These calculated values have been blurred a little, so none is exact

Task: estimate the approximate HSE06 result for Ca diffusing interstitially in rutile GeO<sub>2</sub> (P4<sub>2</sub>/mnm) (2+ charge state).
Answer: migration energy barrier along the [0 0 1] direction 0.04 eV

Task: estimate the approximate HSE06 result for a N-on-O antisite defect neighboring a N-on-O antisite defect in N2 O1 Si2 (Cmc2<sub>1</sub>).
Answer: (2+/+) charge transition level above the VBM 0.25 eV

Task: estimate the approximate r2SCAN result for Pd migration by the interstitial mechanism in Y3Al5O12 (Ia-3d) (garnet, charge +2).
Answer: migration energy (E<sub>m</sub>) for three-dimensional transport 0.83 eV

Q: What does approximate HSE06 give for Ga on Si's site next to Ga on Si's site in zinc-blende SiGe (F-43m) (an ordered alloy)?
A: The (-/2-) charge transition level above the VBM is 0.53 eV.

Task: estimate the approximate HSE06 result for substitutional C on the Ga site neighboring substitutional Si on the Ga site in hexagonal GaN (remark: at or just beyond a band edge in HSE06).
Answer: (+/0) charge transition level above the VBM 3.19 eV

Q: What does approximate HSE06 give for C on O's site next to La on Hf's site in HfO2 (Pca21)?
A: The E<sub>bind</sub> (energy released on pairing) for C<sub>O</sub><sup>0</sup> + La<sub>Hf</sub><sup>-</sup> -> (C<sub>O</sub>–La<sub>Hf</sub>)<sup>-</sup> is 0.83 eV.

Task: estimate the approximate HSE06 result for substitutional Al on the Hf site neighboring substitutional C on the O site in Hf1 O4 Zr1 (Pc) (modeled as an ordered alloy).
Answer: (0/3-) charge transition level above the VBM 3.24 eV

Task: estimate the approximate HSE06 result for Be on Si's site next to Be on Si's site in 4H-SiC (P63mc) (remark: Be_Si–Be_Si can rearrange into a lower defect).
Answer: (-/2-) charge transition level above the VBM 1.18 eV

Q: What does approximate HSE06 give for substitutional Li on the Ga site neighboring substitutional Zn on the Ga site in β-Ga<sub>2</sub>O<sub>3</sub> (C2/m)?
A: The E<sub>bind</sub> (energy released on pairing) for E<sub>F</sub> at midgap is -0.43 eV.

Task: estimate the approximate r2SCAN result for O-vacancy-assisted migration of O-site Cl in monoclinic ZrO<sub>2</sub> (P2<sub>1</sub>/c) (1+ charge state) (remark: At the highest saddle the closed shell isn't the lowest electronic state).
Answer: 2D migration barrier in the (1 0 0) plane 2.08 eV

Task: estimate the approximate HSE06 result for substitutional Hf on the Si site neighboring a F interstitial defect in low quartz (SiO<sub>2</sub>) (remark: the host may rearrange around Hf_Si–F_i(0); Hf_Si–F_i can rearrange into a lower defect).
Answer: (0/-) charge transition level below the CBM 5.81 eV

Task: estimate the approximate HSE06 result for substitutional N on the O site neighboring substitutional Y on the Zr site in zircon (ZrSiO<sub>4</sub>) (remark: the host may rearrange around N_O–Y_Zr(+1)).
Answer: (+/0) charge transition level below the CBM 4.97 eV